Crystal	Symmetry	Case	Functional	Result
MgHf3Sc4	Cmmm	(021) face	an ML model of the study of adsorption in HSE06 (starting from r2SCAN's structures)	E_ads(H) from HSE06 -1.2 eV
Ag2LaHS4	Pmn2_1	(010) face	ML-RPBE	E_ads(H) from RPBE 0.9 eV
MnGaS3	P2_1/c	(110) face	an ML model of the study of adsorption in HSE06 (starting from r2SCAN+rVV10's structures)	HSE06 adsorption energy of CO -0.2 eV
Mo23Rh4Al3	P4/nmm	(101) surface	an ML model of the study of adsorption in HSE06 (starting from r2SCAN+rVV10's structures)	HSE06 adsorption energy of CO -2.3 eV
harmunite (CaFe2O4)	-	(410) face	ML-RPBE	E_ads(O) from RPBE 2.0 eV
BaCaSn	P6_3mc	(10-10) face	ML-RPBE	E_ads(C) from RPBE 3.5 eV
C22H12S	P2_1	(100) face	an ML model of the study of adsorption in HSE06 (starting from r2SCAN+rVV10's structures)	E_ads(O) from HSE06 2.0 eV
RuNiSn8	C222	(101) face	an ML model of the study of adsorption in HSE06+D4 (starting from r2SCAN's structures)	ΔE_ads(CH3) at the HSE06-D4 level 0.6 eV
Ce2FeRu3	R-3m	(0001) face	ML-RPBE	ΔE_ads(CH3) at the RPBE level 0.5 eV
Na4SrPd	Cmcm	(130) face	ML-DFT-r2SCAN	r²SCAN ΔE_ads(H) -0.4 eV
Pt2PdIn	P4/mmm	(111) face	ML-RPBE	E_ads(H) from RPBE -0.5 eV
Tl2MoSe4	Pnma	(001) face	ML-RPBE	E_ads(H) from RPBE 0.8 eV
HfMg9In2	P4/mmm	(001) face	ML-RPBE	E_ads(O) from RPBE -1.9 eV
BaSrSc4O8	Pnma	(100) face	an ML model of the study of adsorption in HSE06 (starting from r2SCAN's structures)	E_ads(F) from HSE06 0.2 eV
CuNb3	R-3m	(0001) face	ML-DFT-r2SCAN	r²SCAN ΔE_ads(H) -0.8 eV
Gd3Al5Fe2As4O20	Cmmm	(131) face	ML-RPBE	E_ads(N) from RPBE 1.2 eV
AuS2	R-3	(10-14) face	an ML model of the study of adsorption in HSE06 (starting from r2SCAN's structures)	HSE06 adsorption energy of CO -0.3 eV
Ti3Cu4Ge4	Immm	(121) face	ML-RPBE	E_ads(H) from RPBE -0.3 eV
MoRu6Ga5	Cmmm	(010) surface	ML-BEEF-vdW, on RPBE's structures	BEEF-vdW-computed energy of adsorption for CH3 0.9 eV
L12 UIn3	-	(111) face	ML-RPBE	ΔE_ads(OH) at the RPBE level -1.2 eV
Pd4Cu3As2	P-3m1	(01-12) face	ML-DFT-r2SCAN	r²SCAN ΔE_ads(H) -0.4 eV
Hf3Fe5	Cmcm	(001) surface	ML-DFT-r2SCAN	r²SCAN ΔE_ads(S) -3.5 eV
Sr2Pd6GaSn	C2/m	(001) face	an ML model of the study of adsorption in HSE06+D4 (starting from r2SCAN's structures)	ΔE_ads(CO) at the HSE06-D4 level -1.8 eV
KBaSnNbO6	F-43m	(100) surface	ML-RPBE	E_ads(H) from RPBE 0.0 eV